Estimated by a model fitted to DFT

## β-Ga2O3, P_Ga-Co_i pair
estimated HSE06 results
defect-pair binding energy for P_Ga(+2) + Co_i(+1) → P_Ga–Co_i(+3): -0.7 eV

## InGaZnO4 [P2/m], Zr on the In sublattice next to Lu on the In sublattice, an ordered alloy
ML-predicted HSE06 results
binding energy (positive if they attract) (between neutral defects): 0.14 eV

## C [Fd-3m], interstitial Fe atom and the Ge_C substitutional defect on neighbouring sites
ML-HSE06 results
complex binding energy for total charge -1: 0.84 eV

## germanium, single In atom replacing Ge as a nearest neighbour of Cu at an interstitial site
ML-predicted HSE06 results
complex binding energy for total charge 0: 0.37 eV

## monoclinic ZrO2 [P2_1/c], defect pair of vanadium at an interstitial site and Ba incorporated on the Zr sublattice
ML-predicted HSE06 results
binding energy (positive if they attract) (Ba_Zr(-2) + vanadium_i(+1) → Ba_Zr–vanadium_i(-1)): 0.82 eV

## bixbyite Y2O3, Sr on the Y sublattice adjacent to a vacancy on the O sublattice
surrogate HSE06 results
binding energy (positive if they attract) (between neutral defects): 4.15 eV

## wurtzite ZnO, Sn on Zn's site next to interstitial C
estimated HSE06 results
neutral-state association energy: 0.94 eV

## zinc-blende InP [F-43m], P monovacancy with interstitial Cu as its nearest neighbour
surrogate HSE06 results
binding energy (positive if they attract) (Fermi level at mid-gap): 0.41 eV